- glassy Y2O3-Al2O3 (molar ratio 60:40): ML-r2SCAN with HSE06's shift (remark: a learned potential made the glass; this method failed a lab check) predicted Tauc-plot optical bandgap 5.55 eV
- 3C-silver, dilute W impurity: ML-r2SCAN solution energy relative to the elemental solute 3.40 eV
- K2HgO2 (001) [I4/mmm] with a TiN (100) [Fm-3m] overlayer: ML-r2SCAN+rVV10 with HSE06 band edges (remark: this method failed a lab check) Schottky barrier Φn 1.10 eV
- InxAl1−xAs (x = 0.75)/In0.3125Al0.6875As0.875Sb0.125 heterojunction, coherently strained to (001)-oriented InAs: ML-HSE06 + spin-orbit coupling (remark: this method failed a lab check) barrier height for electrons going from the first layer to the second layer 0.52 eV
- Rh (111) in contact with S-terminated Ti2SC (0001) (211 MAX structure): ML-r2SCAN+rVV10 (remark: this method failed a lab check) work of separation 2.45 J m-2
- Mg2Hf3N5 [R-3m]: ML-PBEsol formation enthalpy -1.59 eV per atom
- PtSe2 monolayer in contact with V (110): ML-r2SCAN+rVV10 with HSE06 band edges (remark: this method failed a lab check) Schottky barrier Φn 1.48 eV
- HfIrGa(10-13) slab [P63mc]: ML-r2SCAN surface energy 1.88 J m-2